Approximate values from a learned model for known or invented materials:

| Crystal | Symmetry | System | Functional | Remark | Result |
|---|---|---|---|---|---|
| Pmc21 AlInN2 (010) [wurtzite (10-10)]/P-3m1 BaMg2Bi2 (0001) interface, lattice match 2 | - | - | ML-r²SCAN+rVV10 | this method failed a lab check | work of separation 1.55 J/m² |
| ordered Ti0.25Hf0.75SnO3 | R-3 | - | ML-DFT-r2SCAN | - | electronic permittivity by r2SCAN 4.83 |
| β-Al0.75In0.5Ga0.75O3/β-Al1.5Ga0.5O3 on β-Ga2O3(010) | - | - | an ML model of a dielectric-dependent hybrid + SOC | this method failed a lab check | hole barrier from the first layer into the second 0.18 eV |
| Cu2GeTe3 | Cc | (010) face, from the bulk band edges | ML-DFT-r2SCAN | - | ionization potential 4.65 eV |